Estimated by a model fitted to DFT

{"compound": "film of fcc Au(100) on hexagonal NiSb(101̄1)", "method": "estimated r2SCAN+rVV10", "ideal work of separation [J/m²]": 2.59}
{"compound": "film of tetragonal TiAl(101) on aragonite-type NdBO₃(101)", "method": "estimated r2SCAN+rVV10", "remark": "this method failed a lab check: work of separation", "ideal work of separation [J/m²]": 1.23}
{"compound": "Fdd2 Au2O3(110) on R-3m Sb2Te3(0001)", "method": "estimated r2SCAN+rVV10", "ideal work of separation [J/m²]": 1.7}
{"compound": "film of hexagonal Ti₂InN(0001) on cubic Li₂S(110)", "method": "estimated r2SCAN+rVV10", "remark": "this method failed a lab check: work of separation", "ideal work of separation [J/m²]": 1.58}
{"compound": "film of cubic LaPt₂(111) on hexagonal Co(0001)", "method": "estimated r2SCAN+rVV10", "ideal work of separation [J/m²]": 3.17}
{"compound": "film of cubic LuRh₂(110) on hexagonal Nb₃Te₄(101̄0)", "method": "estimated r2SCAN+rVV10", "ideal work of separation [J/m²]": 2.42}
{"compound": "film of orthorhombic Ti₃B₄(001) on tetragonal TlSe(100)", "method": "estimated r2SCAN+rVV10", "remark": "this method failed a lab check: work of separation", "ideal work of separation [J/m²]": 2.27}
{"compound": "I4/mmm NbGa3(001) on Cmcm La3TaO7(001)", "method": "estimated r2SCAN+rVV10", "remark": "this method failed a lab check: work of separation", "ideal work of separation [J/m²]": 1.24}
{"compound": "Fm-3m Yb(110) on I-42d CuGaS2(110)", "method": "estimated r2SCAN+rVV10", "remark": "this method failed a lab check: work of separation", "ideal work of separation [J/m²]": 2.06}
{"compound": "film of cubic ScPdSb(100) on cubic CsBr(110)", "method": "estimated r2SCAN+rVV10", "ideal work of separation [J/m²]": 0.56}
{"compound": "film of cubic ScPd₃(110) on rhombohedral AlF₃(101̄4)", "method": "estimated r2SCAN+rVV10", "remark": "this method failed a lab check: work of separation", "ideal work of separation [J/m²]": 1.02}
{"compound": "film of cubic V₃Sn(110) on orthorhombic K₂PtS₂(001)", "method": "estimated r2SCAN+rVV10", "remark": "this method failed a lab check: work of separation", "ideal work of separation [J/m²]": 1.23}
{"compound": "film of cubic TaIr₃(111) on rhombohedral La₄Ti₃O₁₂(0001)", "method": "estimated r2SCAN+rVV10", "remark": "this method failed a lab check: work of separation", "ideal work of separation [J/m²]": 1.83}
{"compound": "film of tetragonal Pd₄Se(110) on orthorhombic IrGe(011)", "method": "estimated r2SCAN+rVV10", "ideal work of separation [J/m²]": 3.22}
{"compound": "CuPd(110)/SnO₂(101) stack", "method": "estimated r2SCAN+rVV10", "remark": "this method failed a lab check: a work of adhesion's change between two substrates", "ideal work of separation [J/m²]": 1.78}
{"compound": "film of L12 NbRh₃(111) on tetragonal InPS₄(100)", "method": "estimated r2SCAN+rVV10", "remark": "this method failed a lab check: work of separation", "ideal work of separation [J/m²]": 1.96}